Machine-learning estimates for real and hypothetical materials (not simulated directly).

Ca₂NiZn₂P₃ [P6₃/mmc] was studied in ML-r2SCAN, where its K_0 equals 82 GPa.
Within ML-r2SCAN+rVV10, the N_Al–Al_N double antisite in MgAl₃SiN₅ [P2₁] (charge: 0) is found to have a formation energy of a close antisite pair of 11.41 eV.